{"compound": "Y12BiTa3O28", "space_group": "P2", "method": "ML-r2SCAN0", "static k value": 17.4}